Machine-learning estimates, not calculations

InGaZnO4 (P2/m), Cd on In's site next to a vacancy of Ga, an ordered alloy
functional: estimated HSE06
binding energy (positive if they attract) (Cd_In(-1) + v_Ga(-2) → Cd_In–v_Ga(-3)): -0.42 eV

alpha-quartz SiO2 (P3221), nearest-neighbour configuration of an empty O lattice site and an extra C atom between lattice sites
functional: ML-estimated HSE06
equilibrium binding energy at mid-gap: 2.25 eV

beta-Ga2O3 (C2/m), nearest-neighbour pair of one P atom in place of a host Ga atom and the P_Ga substitutional defect
functional: estimated HSE06
pair binding energy for a Fermi level at mid-gap: -0.93 eV

wurtzite AlN, complex of iron replacing an aluminum atom and substitutional tantalum on the aluminum sublattice
functional: ML-predicted HSE06
Fermi-level-dependent binding energy at the valence band's top: -0.36 eV

Hf0.5Zr0.5O2 in hafnia's polar orthorhombic form, with Hf and Zr in alternate (001) planes, In occupying one Hf site as a nearest neighbour of N at an interstitial site
functional: estimated HSE06
fixed-charge binding energy (q = +1): 0.69 eV

rutile TiO2 (P42/mnm), silicon replacing a titanium atom next to a hydrogen atom at an interstitial site
functional: estimated HSE06
binding energy of the pair in charge state 0: 0.16 eV

monoclinic HfO2, Nb_Hf-Zr_Hf complex
functional: estimated HSE06
reaction energy gain for Nb_Hf(-1) + Zr_Hf(0) → Nb_Hf–Zr_Hf(-1): 0.02 eV

alpha-Al2O3 (R-3c), Sn on Al's site next to Ta on Al's site
functional: estimated HSE06
fixed-charge binding energy for Sn_Al(-1) + Ta_Al(-1) → Sn_Al–Ta_Al(-2): 0.93 eV